About these data: all values are estimated by a machine-learned model of the named method and are neither calculated nor measured. Some random noise has been added.

The short answer is that the ML-estimated r2SCAN+rVV10 film-substrate work of separation (including relaxation, with the impurity remaining on the surface where it is more stable) for the interface between Al(001) and SrVO3(110) (cubic perovskite structure) containing B impurities at 1.3e15 cm⁻² (remark: this method has passed no lab check, and failed one on pairs that react) is 1.35 J/m2.
The ML-estimated r2SCAN functional places the work of separation (relaxed, with the impurity staying on whichever surface gives the lower energy) for Pt(111) on HfO2(001) (baddeleyite structure) with 13.3 Ti atoms per square nanometre between them (remark: not checked against measurements) at 2.21 J/m2.
We report the ML-estimated r2SCAN relaxed separation work for zinc blende-type SiC(110) covered first with Al at 0.50 monolayer coverage and then with TiN(001) (remark: not checked against measurements) as 0.90 J/m².
For Au(001) on VB(111) (CrB structure) with Zr at a dose of 7.6e14 cm^-2 trapped beneath the film (remark: this method has passed no lab check, and failed one on pairs that react), we find the ML-estimated r2SCAN+rVV10 relaxed work of separation (impurity left on the energetically preferred surface) to be 3.6 J/m².
Result for orthorhombic perovskite-type LaScO3(100) coated with Cu(111), with 0.58 ML of C at the boundary (remark: not checked against measurements), ML-estimated r2SCAN level, relaxed work of separation (cost per unit area of detaching the film, with the impurity on the more favourable face): 0.52 J/m2.
At the ML-estimated r2SCAN level, the work of separation for rock salt-type TiC(110) coated with Ba(110), with 2.8e14 atoms/cm² of Cl at the boundary (remark: not checked against measurements) is 2.05 J/m².
For TiN(001) deposited over Si at 14.3 atoms per nm² on Ta-ended 211 MAX-type Ta2AlC(0001) (remark: this method has passed no lab check, and failed one on pairs that react), we find the ML-estimated r2SCAN+rVV10 work of separation (relaxed separated slabs minus the joined interface, per unit area, with the impurity on its preferred side) to be about 1.40 J/m².
Next is Ir(111) bonded to Sr2TiO4(001) (K2NiF4 structure) with 6.0 atoms/nm² of F in between (remark: this method failed a lab check: a work of adhesion's change between two substrates), where ML-estimated r2SCAN+rVV10 puts the separation energy per unit area (after relaxation, impurity kept on the side that minimizes the energy) at about 1.4 J/m².
ML-estimated r2SCAN+rVV10 predicts the impurity-modified work of separation for Cu(111) in contact with RuO2(100) (rutile structure) across an interface containing 7.2 Cr atoms per square nanometre (remark: this method has passed no lab check, and failed one on pairs that react) to be 1.8 J/m2.
